Neural-network predictions for possibly hypothetical materials

Calculations on IrRbAsSb (Pnma) with ML-DFT-r2SCAN yield an elastic shear modulus of 29.4 GPa.